monoclinic Au₃InSe₆ [C2/c, #15] / ML-r2SCAN+rVV10 / predicted band gap 0.2 eV
Ca₅Ge₃/Ge(001) metal-semiconductor junction / ML-r2SCAN with HSE06 band edges (remark: this method failed a lab check) / electron barrier 0.5 eV
Ra4Ti14RuPtO36 [R-3] / ML-r2SCAN meta-GGA / mean electron mass 16 m_e
monoclinic SnTeSe₄ [P2/m, #10], (101) slab / ML-r2SCAN+rVV10 / surface energy 0.3 J/m2
Zr₂Si/GaSb(110) metal-semiconductor junction / ML-r2SCAN with HSE06 band edges (remark: this method failed a lab check) / electron barrier 0.3 eV
monoclinic lutetium tantalate (LuTaO₄) [P2/c, #13], Mo-for-Ta substitution (Mo_Ta) / an ML model of the study of a defect (r2SCAN, against HSE06's band edges) (remark: further charges may be stable) / defect's formation energy in mid-gap, under the growth that favours it -0.2 eV
a-Fe₀.₂₉P₀.₂₉Zr₀.₂₁Y₀.₂₁ / ML-r2SCAN meta-GGA (remark: a learned potential made the glass) / density 5.7 g/cm³
orthorhombic Mg₂SbN₃ [Cmc2₁, #36], neutral N monovacancy (V_N), nitrogen-rich environment / ML-r2SCAN meta-GGA / defect formation energy 1.6 eV
NbCr2 on GaAs(001) / ML-r2SCAN meta-GGA / interface energy 0.7 J/m²
glassy Te₀.₆₅Sb₀.₂₆W₀.₀₉ / ML-r2SCAN+rVV10 (remark: a learned potential made the glass) / formation energy 0.0 eV/atom
glassy W₀.₅₂Ta₀.₄₈O₂.₇₆ / ML-r2SCAN+rVV10 (remark: a learned potential made the glass) / formation energy -2.6 eV/atom
monoclinic AgBeGaSe₃ [Cc, #9] / ML-r2SCAN meta-GGA / electronic permittivity by r2SCAN 7.1